Every entry in this file is a machine-learned estimate of what the listed functional would return, not a calculated or measured result. Some random noise has been added.

Applied to a film of Au(001) on rutile-type IrO2(110) with 0.89 ML of B at the interface (remark: not checked against measurements), surrogate r2SCAN gives the interfacial work of separation (both surfaces relaxed, impurity retained by the one that binds it more strongly) as about 1.7 J/m2.
Based on surrogate HSE06, the capture energy (drop in energy on adding one neutral interstitial to the neutral cluster) for the F interstitial added to a monovacancy with two As substituted in its first shell in silicon is estimated at 2.3 eV.
For the Cu monovacancy and Be substituting for Cu side by side in Cu2O, the surrogate HSE06 binding energy (separated minus paired, all defects neutral) is 2.47 eV.
The value we adopt for the surrogate r2SCAN interface segregation energy (referenced to the dopant inside the semiconductor, negative if the best interface site attracts it) of Cr on Ge(111) with an extra Ta atom between lattice sites at the interface (remark: an idealized interface) is -2.4 eV.
For the dopant-decorated vacancy MgV in Ge (Fd-3m) after capturing an extra O atom between lattice sites, the surrogate HSE06 interstitial detachment energy (cost of moving the added interstitial far from the cluster, all species neutral) is 2.2 eV.
For interstitial Zn as a nearest neighbour of a single vanadium interstitial in SnO2 (P42/mnm), the binding energy (separated minus paired, all defects neutral) at the surrogate HSE06 level of theory is 0.13 eV.
What does surrogate HSE06 give for the association energy (energy released on pairing, with all species neutral) of a complex of one S atom in an interstitial position and the S interstitial at nearest-neighbour separation in wurtzite GaN? 1.1 eV.
We report the surrogate r2SCAN best-site segregation energy (interface minus semiconductor interior) for Mg occupying one Si site at the plane of contact between Cu2As and Si(001) (remark: an idealized interface) as about -1.78 eV.
The entry for the nearest-neighbour pair of substitutional Nb on the Si site and the P-on-Ge substitution in SiGe (F-43m) records the surrogate HSE06 complex binding energy (sum of the two neutral formation energies minus that of the neutral pair) as 1.5 eV.
System: an extra Mn atom between lattice sites at the interface that Si(001) forms with amorphous B0.9Hf0.1O1.55 (remark: an idealized interface; a learned potential made the glass); functional: surrogate r2SCAN; interfacial dopant segregation energy: 0.2 eV.
The value we adopt for the surrogate r2SCAN+rVV10 work of separation (relaxed separated slabs minus the joined interface, per unit area, with the impurity on its preferred side) of TiN(001) on CrB-type VB(101) with 3.0e14 O atoms per square centimetre trapped beneath the film (remark: this method has passed no lab check, and failed one on pairs that react) is 2.5 J/m².
Property: neutral binding energy (referenced to the two isolated neutral defects, positive if pairing is favoured); system: a pair of adjacent defects in zinc-blende GaAs comprising one O atom in place of a host As atom and the Zr interstitial; surrogate HSE06 value: about 1.73 eV.
The entry for Al on a host lattice site paired with interstitial Al at nearest-neighbour distance in Si (Fd-3m) records the surrogate HSE06 binding energy (separated minus paired, all defects neutral) as 1.76 eV.
Here the interface segregation energy (referenced to the dopant inside the semiconductor, negative if the best interface site attracts it) for a single Ag interstitial in the interfacial region of amorphous Ta0.8Zr0.2O2.4/SiGe3(001) (remark: an idealized interface; a learned potential made the glass) is given by surrogate r2SCAN as -1.65 eV.
With surrogate HSE06, the association energy (energy released on pairing, with all species neutral) for the nearest-neighbour pair of a substitutional Sn atom and As on a host lattice site in Ge is 0.26 eV.
With the surrogate HSE06 functional, the interstitial binding energy (relative to the existing neutral cluster and a distant neutral interstitial, positive if bound) for an extra Co atom between lattice sites held at the Mg4V cluster in silicon works out to 2.4 eV.
For one Mo atom in an interstitial position located at the Si(001)/Sb boundary (remark: an idealized interface), the energy of segregation (dopant at the optimal interface site minus dopant in the semiconductor) expected from surrogate r2SCAN is about -0.5 eV.
In the case of the Ni(111)/Pt-ended delafossite-type PtCoO2(0001) stack with 1/3 ML of Ti between the layers (remark: not checked against measurements), the relaxed work of separation from surrogate r2SCAN is 3.6 J/m².
